Surrogate-model predictions

ferroelectric orthorhombic HfO2, Sr_Hf-Cu_i associate by estimated HSE (remark: shallow levels aren't counted) → donor ionization energy (0/+) 5.06 eV
4H-SiC (#186), Be_Si-S_Si associate by ML-estimated HSE → association energy (energy cost of separating the pair) for Be_Si (q = -2) + S_Si (q = 0) → (Be_Si–S_Si) (q = -2) 0.54 eV